LaZr9O20 (P1, triclinic) / ML-r2SCANh / static dielectric constant 24